Surrogate-model predictions

α-GaN, one B atom in place of a host Ga atom and the Cu_i defect side by side; surrogate HSE06; binding energy (positive if they attract) (B_Ga(0) + Cu_i(-1) → B_Ga–Cu_i(-1)) 1.18 eV
α-Al2O3, nearest-neighbour pair of a single Ge atom replacing Al and Li at a site normally held by Al; estimated HSE06; binding energy (positive if they attract) (Fermi level at the valence band's top) -0.21 eV
diamond cubic Si (Fd-3m), S replacing a Si atom beside Pd at a Si site; estimated HSE06; binding energy at E_F = the conduction band's bottom 1.48 eV
4H-SiC, complex of a single Sn atom replacing C and As on the C sublattice at nearest-neighbour separation; surrogate HSE06; neutral complex dissociation energy -0.35 eV
β-Ga2O3 (C2/m), Mg atom occupying a Ga site next to an extra, interstitial Na atom; surrogate HSE06; stabilization energy of the pair in Mg_Ga(0) + Na_i(+1) → Mg_Ga–Na_i(+1) 0.27 eV
monoclinic HfO2, complex of a vacant Hf site and a Na atom at an interstitial site; estimated HSE06; binding energy (positive if they attract) (between neutral defects) 5.92 eV